## BiTa11 [Cm]
ML-r2SCAN+rVV10 results
density ρ: 16.4 g/cm^3

## TaNbGe2P6 [Cm]
ML-r2SCAN+rVV10 results
density ρ: 5.71 g/cm^3

## BiSb2AsO6 [P-1]
ML-hybrid DFT (HSE06) results
density ρ: 5.99 g/cm^3

## LiCdAlF6 [P-6c2]
ML-r2SCAN+rVV10 results
density ρ: 4.34 g/cm^3